Surrogate-model predictions

At the ML-estimated r²SCAN+rVV10 level, hexagonal YCu5(10-10) on top of tetragonal niobium phosphide (101) shows a work of separation (WoS) of 3.34 J/m2.

At the ML-estimated r²SCAN+rVV10 level, cubic PdCu3(110) on top of 1T-PtTe2(0001) shows a work of separation (WoS) of 1.74 J/m2.

According to ML-estimated r²SCAN+rVV10, dinickel boride (101) (CuAl2 structure) covered by lead(001) (remark: this method has passed no lab check, and failed one on pairs that react) has an interfacial cleavage energy of 2.23 J/m2.

At the ML-estimated r²SCAN+rVV10 level, Pm-3m LaPd3(110) on Fd-3m YIr2(110) shows a work of separation (WoS) of 3.66 J/m2.

According to ML-estimated r²SCAN+rVV10, rhombohedral RbLuSe2(0001) on top of tetragonal copper(I) sulfide (102) has a work of separation (WoS) of 0.5 J/m2.

At the ML-estimated r²SCAN+rVV10 level, titanium disilicide (010) (C49 structure) covered by gold(001) (remark: this method has passed no lab check, and failed one on pairs that react) shows an interfacial cleavage energy of 2.84 J/m2.

According to ML-estimated r²SCAN+rVV10, hexagonal molybdenum monocarbide (10-10) on top of face-centered cubic aluminum(100) has a work of separation (WoS) of 4.35 J/m2.

According to ML-estimated r²SCAN+rVV10, sodium tantalate (001) (orthorhombic perovskite structure) covered by thallium(0001) (remark: this method failed a lab check: a work of adhesion's change between two substrates) has an interfacial cleavage energy of 0.44 J/m2.

According to ML-estimated r²SCAN+rVV10, cubic barium oxide (100) on top of rhombohedral RbNdS2(10-11) has a work of separation (WoS) of 0.33 J/m2.

At the ML-estimated r²SCAN+rVV10 level, body-centered cubic lithium(110) on top of CsCl-type YAg(111) shows a work of separation (WoS) of 1.43 J/m2.

At the ML-estimated r²SCAN+rVV10 level, orthorhombic yttrium chromite (110) on top of hexagonal CaIn2P2(0001) shows a work of separation (WoS) of 1.25 J/m2.

According to ML-estimated r²SCAN+rVV10, orthorhombic barium iodide (001) on top of cuprite cuprous oxide (111) has a work of separation (WoS) of 0.89 J/m2.

At the ML-estimated r²SCAN+rVV10 level, I4/mmm TiAl3(001) on Pm-3m PdCu3(111) shows a work of separation (WoS) of 3.64 J/m2.

At the ML-estimated r²SCAN+rVV10 level, cubic LaZn(110) on top of PbFCl-type lanthanum fluorosulfide (001) (remark: this method failed a lab check: work of separation) shows a work of separation (WoS) of 1.11 J/m2.

At the ML-estimated r²SCAN+rVV10 level, hexagonal thulium(0001) on top of hexagonal close-packed osmium(0001) shows a work of separation (WoS) of 4.39 J/m2.

At the ML-estimated r²SCAN+rVV10 level, rhombohedral RbSmS2(10-14) on top of NaCl-type potassium iodide (110) shows a work of separation (WoS) of 0.33 J/m2.

At the ML-estimated r²SCAN+rVV10 level, cubic rhodium silicide (100) on top of full-Heusler Co2FeAl(111) shows a work of separation (WoS) of 3.98 J/m2.

At the ML-estimated r²SCAN+rVV10 level, P-3m1 Ta2C(0001) on Fd-3m LaMg2(111) shows a work of separation (WoS) of 3.22 J/m2.

According to ML-estimated r²SCAN+rVV10, R-3c LaAlO3(0001) on P42/mnm MgH2(101) has a work of separation (WoS) of 1.55 J/m2.

At the ML-estimated r²SCAN+rVV10 level, orthorhombic nickel germanide (011) on top of tetragonal bismuth oxyfluoride (001) (remark: this method failed a lab check: work of separation) shows a work of separation (WoS) of 0.44 J/m2.

At the ML-estimated r²SCAN+rVV10 level, tetragonal KAgO(110) on top of monoclinic HgCdO2(11-1) shows a work of separation (WoS) of 0.61 J/m2.

According to ML-estimated r²SCAN+rVV10, trigonal Ge2As2Te5(0001) on top of indium monoselenide (0001) (P6_3/mmc) has a work of separation (WoS) of 0.28 J/m2.

At the ML-estimated r²SCAN+rVV10 level, hexagonal Pt2Si3(0001) on top of cubic yttrium dodecaboride (111) shows a work of separation (WoS) of 3.12 J/m2.

At the ML-estimated r²SCAN+rVV10 level, orthorhombic tin monosulfide (100) on top of tetragonal lead titanate (210) shows a work of separation (WoS) of 0.61 J/m2.

According to ML-estimated r²SCAN+rVV10, Pmn21 Ag3PS4(100) on P42/mnm MgSb2O6(001) has a work of separation (WoS) of 0.76 J/m2.

According to ML-estimated r²SCAN+rVV10, Pm-3m YPt3(110) on P-6m2 WN(0001) has a work of separation (WoS) of 5.29 J/m2.

According to ML-estimated r²SCAN+rVV10, B2 YbIn(111) on top of rhombohedral CaMgC2O6(10-14) (remark: this method failed a lab check: work of separation) has a work of separation (WoS) of 0.74 J/m2.

At the ML-estimated r²SCAN+rVV10 level, hexagonal niobium gallium carbide (0001) on top of antifluorite potassium sulfide (111) (remark: this method failed a lab check: work of separation) shows a work of separation (WoS) of 0.84 J/m2.

According to ML-estimated r²SCAN+rVV10, P63/mmc MoTe2(0001) on I-42m Cu2ZnSiTe4(001) has a work of separation (WoS) of 0.36 J/m2.

At the ML-estimated r²SCAN+rVV10 level, antifluorite potassium telluride (111) on top of rhombohedral MgB9N(0001) shows a work of separation (WoS) of 0.74 J/m2.

At the ML-estimated r²SCAN+rVV10 level, Pm-3m NiAl(110) on Cmce P(010) (remark: this method failed a lab check: work of separation) shows a work of separation (WoS) of 1.03 J/m2.

According to ML-estimated r²SCAN+rVV10, hexagonal tantalum disilicide (0001) on top of α-Ti3SiC2(0001) has a work of separation (WoS) of 4.81 J/m2.